# Learned estimates of DFT results for real and hypothetical materials (not first-principles results)

formula & space group & method & result \\
\hline
Ca$_{2}$Sn (100)/rhombohedral Al$_{2}$O$_{3}$ (11$\bar{2}$3) interface & - & ML-r2SCAN+rVV10 with HSE06 band edges & ΔE$_{c}$ (Ca$_{2}$Sn relative to Al$_{2}$O$_{3}$) -2.47 eV \\
In$_{35}$Se & No. 187 & ML-r2SCAN meta-GGA & electronic density of states at the Fermi level N(E$_{F}$) 0.423 per eV per atom \\
SrGa4O7 & C2/c & ML-r2SCAN meta-GGA & v$_{l}$ 5.65 km s⁻¹ \\
Y$_{3}$Mg$_{2}$FeIrRh & No. 123 & ML-r2SCAN meta-GGA & vibrational free energy F$_{vib}$ at T = 298 K -29 meV per atom \\